However they are worded, all statements below give machine-learned estimates of the named method's results, not calculations or measurements. Some random noise has been added.

ML-hybrid DFT (HSE06) predicts the complex binding energy (neutral defects, isolated defects minus complex) for a vacancy of O next to interstitial Pd in Si2N2O (Cmc21) to be 4.1 eV.
The ML-hybrid DFT (HSE06) functional places the binding energy Eb (energy released on pairing) for neutral pair from neutral constituents for a Hf_i-Bi_O pair in α-tin(II) oxide (P4/nmm, #129) at 0.1 eV.
Q: What is the ML-hybrid DFT (HSE06) complex binding energy (neutral pair from neutral constituents, > 0 is attractive) for a substitutional arsenic impurity at the silicon site adjacent to a substitutional sulfur impurity at the oxygen site in zirconium silicate (I41/amd)? A: -0.05 eV.
Going by ML-hybrid DFT (HSE06), the binding energy (positive if they attract) (between neutral defects) for a vacancy of Al next to Re on La's site in rhombohedral LaAlO3 (R-3c) should be 2.3 eV.
In this work, the pair binding energy (neutral defects, positive means attraction) for the Liᵢ–P_S complex in 2H-MoS₂ (P6₃/mmc, hexagonal) at the ML-hybrid DFT (HSE06) level is 1.95 eV.
Property: binding energy (positive if they attract) (between neutral defects); system: Ba on Al's site next to interstitial N in zinc-blende AlAs (F-43m); ML-hybrid DFT (HSE06) value: 1.12 eV.
Applied to an added chlorine atom on top of the layer next to an adsorbed boron atom in 1L WS₂, ML-hybrid DFT (HSE06) gives the neutral complex binding energy as about 3.6 eV.
